Estimated by a model fitted to DFT

R-3m BaSiF6(11-20) on Fm-3m NaF(100) by ML-r2SCAN+rVV10 → interfacial work of separation 0.4 J m⁻²
Na(110) in contact with Hf-terminated orthorhombic perovskite-structured SrHfO$_{3}$(010) by ML-r2SCAN+rVV10 (remark: this method failed a lab check: a work of adhesion's change between two substrates) → interfacial work of separation 0.72 J m⁻²
P4/nmm LaOF(101) on R-3m Ba2NF(0001) by ML-r2SCAN+rVV10 → interfacial work of separation 0.88 J m⁻²
LaZn(110) (Pm$\bar{3}$m)/ScPt$_{3}$(100) (Pm$\bar{3}$m) stack by ML-r2SCAN+rVV10 → interfacial work of separation 3.89 J m⁻²
V$_{2}$C(110) (Pbcn)/ThCu$_{2}$P$_{2}$(10$\bar{1}$1) (P$\bar{3}$m1) stack by ML-r2SCAN+rVV10 (remark: this method failed a lab check: work of separation) → interfacial work of separation 3.18 J m⁻²
Sr$_{3}$V$_{2}$O$_{8}$(0001) (R$\bar{3}$m)/K$_{2}$SO$_{4}$(100) (Pnma) stack by ML-r2SCAN+rVV10 → interfacial work of separation 0.8 J m⁻²
NaHF$_{2}$(11$\bar{2}$0) (R$\bar{3}$m)/WSe$_{2}$(0001) (P6$_{3}$/mmc) stack by ML-r2SCAN+rVV10 → interfacial work of separation 0.26 J m⁻²
Pt(111) (Fm$\bar{3}$m)/TiRu(111) (Pm$\bar{3}$m) stack by ML-r2SCAN+rVV10 → interfacial work of separation 5.6 J m⁻²
LiTl(110) (Pm$\bar{3}$m)/Rb$_{2}$O(111) (Fm$\bar{3}$m) stack by ML-r2SCAN+rVV10 (remark: this method failed a lab check: work of separation) → interfacial work of separation 0.33 J m⁻²
Cr(110) in contact with andalusite-structured Al$_{2}$SiO$_{5}$(101) by ML-r2SCAN+rVV10 (remark: this method failed a lab check: a work of adhesion's change between two substrates) → interfacial work of separation 1.63 J m⁻²
TmTl(111) (Pm$\bar{3}$m)/TaSi$_{2}$(0001) (P6$_{4}$22) stack by ML-r2SCAN+rVV10 → interfacial work of separation 2.51 J m⁻²
Ho(0001) (P6$_{3}$/mmc)/Os(0001) (P6$_{3}$/mmc) stack by ML-r2SCAN+rVV10 → interfacial work of separation 4.33 J m⁻²
P63/mcm Sc5Ge3(10-11) on F-43m NiMnSb(110) by ML-r2SCAN+rVV10 → interfacial work of separation 2.21 J m⁻²
Ag(111) (Fm$\bar{3}$m)/ZnS(0001)A (P6$_{3}$mc) stack by ML-r2SCAN+rVV10 (remark: this method failed a lab check: work of separation) → interfacial work of separation 0.88 J m⁻²
Pmmn Cu3Al(001) on Pm-3m Fe4N(100) by ML-r2SCAN+rVV10 → interfacial work of separation 3.48 J m⁻²
V$_{2}$C(110) (Pbcn)/CdSe(11$\bar{2}$0) (P6$_{3}$mc) stack by ML-r2SCAN+rVV10 (remark: this method failed a lab check: work of separation) → interfacial work of separation 2.47 J m⁻²